Crystal, Symmetry, Functional, ion-clamped dielectric constant
Sr2Bi2ZnTi3O12, "Pc, no. 7", ML-HSE06, 4.98